{"compound": "titanium digermanide (TiGe2)", "space_group": "Cmc21", "system": "neutral titanium vacancy defect (Vac(Ti)), Ti-rich conditions", "method": "ML-DFT (r2SCAN)", "defect formation energy [eV]": 2.60}
{"compound": "CuHf4N3", "space_group": "R-3m", "system": "neutral copper vacancy defect (Vac(Cu)), Cu-rich conditions", "method": "ML-DFT (r2SCAN)", "defect formation energy [eV]": 0.85}
{"compound": "Ti3TaP4", "space_group": "Pm-3m", "system": "neutral phosphorus vacancy defect (Vac(P)), P-rich conditions", "method": "ML-DFT (r2SCAN)", "defect formation energy [eV]": 2.34}
{"compound": "Zr3MoN6", "space_group": "P21/m", "system": "neutral Mo vacancy, Mo-rich", "method": "ML-DFT (r2SCAN)", "defect formation energy [eV]": 6.13}
{"compound": "ZrV2C3", "space_group": "P-3m1", "system": "neutral carbon vacancy defect (Va(C)), C-rich conditions", "method": "ML-DFT (r2SCAN)", "defect formation energy [eV]": -0.31}
{"compound": "Ca2GeZrO6", "space_group": "P21/c", "system": "neutral oxygen vacancy defect (Vac(O)), O-rich conditions", "method": "ML-DFT (r2SCAN)", "defect formation energy [eV]": 5.68}
{"compound": "TaMoN", "space_group": "P4/nmm", "system": "neutral nitrogen vacancy defect (Vac(N)), N-rich conditions", "method": "ML-DFT (r2SCAN)", "defect formation energy [eV]": 3.11}
{"compound": "RhAlO3", "space_group": "R3c", "system": "neutral O vacancy, O-rich", "method": "ML-DFT (r2SCAN)", "defect formation energy [eV]": 4.21}
{"compound": "LaSb2", "space_group": "P21/m", "system": "neutral La vacancy, La-rich", "method": "ML-r2SCAN+rVV10", "defect formation energy [eV]": 5.04}
{"compound": "CeRhGa", "space_group": "Pnma", "system": "neutral Ga vacancy, Ga-rich", "method": "ML-DFT (r2SCAN)", "defect formation energy [eV]": 2.08}
{"compound": "NaGe2Te3", "space_group": "Immm", "system": "neutral Ge vacancy, Ge-rich", "method": "ML-r2SCAN+rVV10", "defect formation energy [eV]": 0.51}
{"compound": "RbIrPbH6", "space_group": "P3m1", "system": "neutral Rb vacancy, Rb-rich", "method": "ML-r2SCAN+rVV10", "defect formation energy [eV]": 2.88}